Hf2Sc3Ti5Ir2Pd12 [Cmcm] | ML-r²SCAN | incompressibility: 165 GPa
C20H16Zn2N10O16 [P-1] | ML-r2SCAN+rVV10 | incompressibility: 25.2 GPa